Estimates, from a fitted model

Columns: ML-estimated elastic stiffness constant C33 [GPa]; ML-estimated total thermal conductivity [W/(m K)]; ML-estimated polycrystalline Young's modulus [GPa]; ML-estimated melting point [K]
ZnH2 is 49.0, 5.01, 39.4, 417
YMgO3 is 267, 5.7, 208, 2062
NdNi2B2N (I4/mmm) is 282, 24.3, 214, 1847
InO is 176, 21.2, 77, 1596
Ru0.08Yb0.92PO4 is 246, 4.35, 158, 1816
NaYSe2 is 68, 3.12, 65, 1698
F2 is 11.0, 2.33, 8.9, 78.0
CoNi2 is 332, 139, 221, 1649
B3Si2 is 344, 40.1, 300, 1729
Zn0.0058Mg0.0232Hf0.029Al0.942N is 346, 21.5, 289, 2502
Zr0.69Ti0.31O2 is 310, 3.52, 229, 2290
Zn2Ga is 108, 65, 93, 528
LuSBr is 36.2, 3.11, 43.5, 1633